Machine-learning estimates, not calculations

- 3C-SiC (space group F-43m), B_Si-Mn_i pair: ML-HSE06 E_B (neutral) 3.24 eV
- HfO2 (space group Pca21), 1NN complex of Si occupying one Hf site with interstitial N: surrogate HSE06 fixed-charge binding energy (q = +1) 1.49 eV